Machine-learning estimates for known or invented materials (not calculations).

Bi2 Mg2 Sr1 in P-3m1, #164, substitutional Au impurity at the Sr site | ML-HSE06 (remark: further charges may be stable) | transition level above valence band (0/-1) 0.02 eV
ordered Sc0.75Al0.25N in P-43m, #215, N-on-Al antisite defect | ML-DD-RSH-CAM (remark: further charges may be stable) | transition level above valence band (0/-1) 2.87 eV